These calculated values have been blurred a little, so none is exact

{"formula": "2H-molybdenum(IV) sulfide", "case": "(Ti_Mo + N_S) complex", "xc": "approximate HSE06", "binding energy for E_F at the VBM (> 0 is attractive) [eV]": -0.3}